Surrogate-model predictions

Compound	System	Functional	Remark	Result
zinc-blende silicon carbide	Cl in an interstitial position complexed with Bi replacing C ($\mathrm{Cl_{i}}$–$\mathrm{Bi_{C}}$)	ML-predicted HSE	-	binding energy (positive if they attract) (Bi_C(+1) + Cl_i(+1) → Bi_C–Cl_i(+2)) -0.15 eV
m-hafnium oxide	Li replacing Hf complexed with As replacing O ($\mathrm{Li_{Hf}}$–$\mathrm{As_{O}}$)	ML-predicted HSE	shallow levels aren't counted	transition level above valence band (+4/+2) 1.89 eV
alpha-quartz silica	vacant Si site complexed with Se replacing O ($\mathrm{Va_{Si}}$–$\mathrm{Se_{O}}$)	ML-estimated HSE	-	binding energy (positive if they attract) (Fermi level at the conduction band's bottom) 1.77 eV